Estimates for ideal, clean interfaces

anti-ThCr2Si2-type La₂BiO₂(101) on orthorhombic CuSe₂(010) was studied in ML-estimated r²SCAN+rVV10, where its work of separation equals 1.47 J/m^2.